Surrogate-model predictions

Compound & Space group & System & Theory & Remark & Result \\
\hline
diamond cubic Si & Fd-3m & interstitial Li next to interstitial Mn & ML-predicted HSE & shallow levels aren't counted & trap depth E$_{c}$ − E$_{t}$ (2+/+) 0.52 eV \\
diamond-cubic Ge & Fd-3m & Cl on Ge's site next to Sb on Ge's site & estimated HSE & - & association energy for neutral pair from neutral constituents (isolated defects minus complex) 1.17 eV \\
Si2N2O & Cmc21 & Al on Si's site next to interstitial Na & ML-predicted HSE & shallow levels aren't counted & trap level E$_{t}$ − E$_{v}$ (+/0) 0.16 eV \\
silicon carbide & F-43m, cubic & migration of the Bi$_{C}$–V$_{C}$ pair, 3C, neutral & ML-r²SCAN & - & migration barrier 5.99 eV \\
rhombohedral perovskite LAO & - & Fe–Mg defect pair (Fe$_{i}$–Mg$_{Al}$) & surrogate HSE & shallow levels aren't counted & trap level E$_{t}$ − E$_{v}$ (0/-) 4.15 eV \\
C-type scandia & - & F–Ge defect pair (F$_{i}$–Ge$_{Sc}$) & ML-HSE & - & association energy for Ge$_{Sc}^{+}$ + F$_{i}^{+}$ → (Ge$_{Sc}$-F$_{i}$)$^{2+}$ (isolated defects minus complex) 0 eV \\
2H-molybdenum disulphide & - & Ta–Nb defect pair (Ta$_{Mo}$–Nb$_{Mo}$) & ML-predicted HSE & - & association energy for Nb$_{Mo}^{-}$ + Ta$_{Mo}^{-}$ + h⁺ → (Nb$_{Mo}$-Ta$_{Mo}$)$^{-}$ (isolated defects minus complex) -0.22 eV \\
zinc-blende InP & F-43m & F on P's site next to interstitial Be & ML-HSE & - & association energy for F$_{P}^{0}$ + Be$_{i}^{2+}$ → (F$_{P}$-Be$_{i}$)$^{2+}$ (isolated defects minus complex) 0.99 eV \\
carbon & Fd-3m, cubic & Te–Sn defect pair (Te$_{C}$–Sn$_{C}$) & ML-HSE & - & association energy for neutral pair from neutral constituents (isolated defects minus complex) -1.21 eV \\
monoclinic zirconium dioxide & P2$_{1}$/c, monoclinic & K–Ga defect pair (K$_{i}$–Ga$_{Zr}$) & ML-predicted HSE & - & association energy for Ga$_{Zr}^{-}$ + K$_{i}^{+}$ → (Ga$_{Zr}$-K$_{i}$)$^{0}$ (isolated defects minus complex) 0.86 eV \\
beta-silicon nitride & P6$_{3}$/m, hexagonal & Na–Mn defect pair (Na$_{i}$–Mn$_{i}$) & ML-predicted HSE & shallow levels aren't counted & trap level E$_{t}$ − E$_{v}$ (0/-) 4.95 eV \\
aluminum nitride & - & Ta–Sc defect pair (Ta$_{Al}$–Sc$_{Al}$) & ML-HSE & - & association energy for Sc$_{Al}^{0}$ + Ta$_{Al}^{+}$ → (Sc$_{Al}$-Ta$_{Al}$)$^{+}$ (isolated defects minus complex) 0.28 eV \\
nickel monosilicide & Pnma, orthorhombic & migration of the Lu$_{Ni}$–V$_{Ni}$ pair, orthorhombic & estimated r²SCAN & - & migration barrier 2.5 eV \\
α-quartz SiO2 & P3221 & Sb on Si's site next to Sn on Si's site & ML-estimated HSE & - & association energy for neutral pair from neutral constituents (isolated defects minus complex) 0.19 eV \\
gallium(III) arsenide & - & F–Se defect pair (F$_{i}$–Se$_{As}$) & ML-predicted HSE & - & association energy for neutral pair from neutral constituents (isolated defects minus complex) 1.7 eV \\
calcium fluoride & Fm-3m, cubic & Cu–Ga defect pair (Cu$_{i}$–Ga$_{Ca}$) & estimated HSE & - & association energy for Ga$_{Ca}^{+}$ + Cu$_{i}^{2+}$ → (Ga$_{Ca}$-Cu$_{i}$)$^{3+}$ (isolated defects minus complex) -0.31 eV \\
baddeleyite-type hafnia & - & Sn–I defect pair (Sn$_{Hf}$–I$_{O}$) & estimated HSE & - & association energy for I$_{O}^{+}$ + Sn$_{Hf}^{0}$ → (I$_{O}$-Sn$_{Hf}$)$^{+}$ (isolated defects minus complex) 0.59 eV \\
c-indium(III) oxide & - & Si–Fe defect pair (Si$_{O}$–Fe$_{In}$) & ML-estimated HSE & shallow levels aren't counted & trap level E$_{t}$ − E$_{v}$ (3+/+) 2.15 eV \\
STO & I4/mcm, tetragonal & migration of the Ni interstitial, tetragonal, +2 charge state & estimated HSE & - & migration barrier 1.98 eV \\
gallium(III) phosphide & - & C–Hf defect pair (C$_{i}$–Hf$_{Ga}$) & estimated HSE & shallow levels aren't counted & trap level E$_{t}$ − E$_{v}$ (0/-) 1.27 eV \\
IGZO & P2/m, monoclinic & Sb–Al defect pair (Sb$_{Ga}$–Al$_{In}$), an ordered alloy & ML-estimated HSE & - & association energy for neutral pair from neutral constituents (isolated defects minus complex) 0.08 eV \\
alpha-quartz germania & - & Cr–Na defect pair (Cr$_{i}$–Na$_{Ge}$) & ML-predicted HSE & - & association energy for neutral pair from neutral constituents (isolated defects minus complex) 7.13 eV \\
h-BN & P63/mmc & Li on B's site next to interstitial F & surrogate HSE & - & association energy for Li$_{B}^{0}$ + F$_{i}^{+}$ → (Li$_{B}$-F$_{i}$)$^{+}$ (isolated defects minus complex) 2.79 eV \\
wurtzite GaN & P63mc & F on N's site next to interstitial O & estimated HSE & - & association energy for F$_{N}^{2+}$ + O$_{i}^{2-}$ → (F$_{N}$-O$_{i}$)$^{0}$ (isolated defects minus complex) 4.31 eV \\
cadmium telluride & - & Br–As defect pair (Br$_{Te}$–As$_{Cd}$) & estimated HSE & - & association energy for neutral pair from neutral constituents (isolated defects minus complex) 1.23 eV \\
zinc(II) oxide & - & Ta–F defect pair (Ta$_{Zn}$–F$_{O}$) & ML-predicted HSE & shallow levels aren't counted & trap level E$_{t}$ − E$_{v}$ (3+/2+) 1.68 eV \\
anatase (titania) & - & H–C defect pair (H$_{i}$–C$_{O}$) & ML-HSE & shallow levels aren't counted & trap level E$_{t}$ − E$_{v}$ (3+/+) 3.01 eV \\
romarchite (stannous oxide) & - & K–Si defect pair (K$_{i}$–Si$_{Sn}$) & surrogate HSE & - & association energy for neutral pair from neutral constituents (isolated defects minus complex) 0.24 eV \\
2H-tungsten disulphide & P6$_{3}$/mmc, hexagonal & O–Mn defect pair (O$_{S}$–Mn$_{W}$) & estimated HSE & shallow levels aren't counted & trap level E$_{t}$ − E$_{v}$ (+/0) 0.3 eV \\
2H-tungsten diselenide & - & vacancy–Hf defect pair (V$_{W}$–Hf$_{W}$) & ML-estimated HSE & shallow levels aren't counted & trap level E$_{t}$ − E$_{v}$ (2-/3-) 1.28 eV \\
niobium metal & - & migration of the Pd$_{Nb}$–V$_{Nb}$ pair & estimated r²SCAN & - & migration barrier 1.21 eV \\
zirconium orthosilicate & I4$_{1}$/amd, tetragonal & Cu–Ca defect pair (Cu$_{i}$–Ca$_{Zr}$) & ML-HSE & shallow levels aren't counted & trap level E$_{t}$ − E$_{v}$ (+/0) 1 eV \\